Surrogate-model predictions

tetragonal tin(IV) fluoride (001) with a tetragonal titanium diantimonide (110) overlayer | surrogate r²SCAN+rVV10 (remark: this method failed a lab check: work of separation) | work per unit area to separate the interface into two free surfaces: 1.3 J/m^2